Surrogate-model predictions

Task: estimate the estimated HSE06 result for a single K interstitial directly beside P occupying one C site in diamond (remark: shallow levels aren't counted).
Answer: ε(+1/0) referenced to the valence band edge 4.3 eV

Task: estimate the estimated HSE06 result for a complex of P at a site normally held by W and a single Zn atom replacing W at nearest-neighbour separation in bulk 2H-WSe2 (remark: shallow levels aren't counted).
Answer: ε(-2/-3) − E_V 1.17 eV

Task: estimate the ML-HSE06 result for substitutional Cu on the Ga site as a nearest neighbour of the Zr_Ga substitutional defect in wurtzite GaN (remark: shallow levels aren't counted).
Answer: E(0/-1) − E_VBM 1.27 eV

Q: What does ML-HSE06 give for Ag on Ge's site next to interstitial Ge in germanium (remark: shallow levels aren't counted)?
A: The ε(+1/0) − E_V is 0.47 eV.

Task: estimate the ML-predicted HSE06 result for the As_O substitutional defect as a nearest neighbour of Mg on the In sublattice in bixbyite In2O3 [Ia-3] (remark: shallow levels aren't counted).
Answer: +2/0 level relative to the VBM 2.25 eV

Task: estimate the ML-predicted HSE06 result for Sn on the Mo sublattice adjacent to a single Br atom replacing S in molybdenite (MoS2) [P63/mmc] (remark: shallow levels aren't counted).
Answer: energy of the 0/-1 transition above the valence band top 0.2 eV

Q: What does surrogate HSE06 give for Fe on Ga's site next to Te on O's site in beta-Ga2O3 [C2/m] (remark: shallow levels aren't counted)?
A: The location of ε(+1/0) above the valence band edge is 1.76 eV.

Task: estimate the estimated HSE06 result for O on the N sublattice directly beside In on the Si sublattice in β-Si3N4 (remark: shallow levels aren't counted).
Answer: 0/-2 level, VBM-referenced 4.57 eV

Q: What does ML-estimated HSE06 give for Cu at a site normally held by Zr immediately neighbouring the Hf_i defect in HfZrO4 [Pc] (an ordered alloy) (remark: shallow levels aren't counted)?
A: The ε(-3/-4) referenced to the valence band edge is 5.44 eV.

Q: What does estimated HSE06 give for the Ca_Si-Be_i pair in low quartz (SiO2) (remark: shallow levels aren't counted)?
A: The transition level for -1/-2 relative to the VBM is 6.59 eV.

Q: What does surrogate HSE06 give for a nearest-neighbor pair of an extra, interstitial Ni atom and an extra, interstitial C atom in cubic BAs [F-43m] (remark: shallow levels aren't counted)?
A: The +2/0 charge-state transition energy above the VBM is 0.05 eV.

Q: What does estimated HSE06 give for a single Ni interstitial as a nearest neighbour of Ti on the Ga sublattice in zinc-blende GaAs [F-43m] (remark: shallow levels aren't counted)?
A: The transition level above valence band (+1/0) is 0.62 eV.

Q: What does surrogate HSE06 give for Ti substituting for Zr next to substitutional W on the Zr site in monoclinic ZrO2 [P21/c] (remark: shallow levels aren't counted)?
A: The ε(-1/-2) referenced to the valence band edge is 4.93 eV.

Task: estimate the estimated HSE06 result for Ti on Hf's site next to interstitial Cr in monoclinic HfO2 (remark: shallow levels aren't counted).
Answer: transition level above valence band (+4/+3) 1.25 eV

Task: estimate the estimated HSE06 result for the Ca_C-Cl_C complex in 3C-SiC (remark: shallow levels aren't counted).
Answer: location of ε(+1/0) above the valence band edge 2.16 eV

Q: What does ML-predicted HSE06 give for molybdenum replacing a scandium atom paired with substitutional zirconium on the scandium sublattice in bixbyite Sc2O3 (remark: shallow levels aren't counted)?
A: The energy of the +1/0 transition above the valence band top is 4.7 eV.